Learned estimates of DFT results for possibly hypothetical materials (not calculations).

Crystal, Functional, Remark, Result
bilayer Mg(GeH)2, ML-r2SCAN+rVV10, this method failed a lab check, ideal work of separation 0.328 J/m²
"interface of In0.5Al0.375Ga0.125As with In0.0625Al0.5625Ga0.375As0.375Sb0.625, (001) orientation, at the in-plane lattice constant of GaSb", ML-HSE06+SOC, this method failed a lab check, conduction band offset of In0.0625Al0.5625Ga0.375As0.375Sb0.625 with respect to In0.5Al0.375Ga0.125As 0.64 eV